These calculated values have been blurred a little, so none is exact

formula & space group & case & method & binding energy E$_b$ (Fermi level in the middle of the gap, > 0 is attractive) [eV] \\
\hline
alpha-Al2O3 & R-3c & Ca on Al's site next to Ge on Al's site & approximate hybrid DFT (HSE06) & 0.81 \\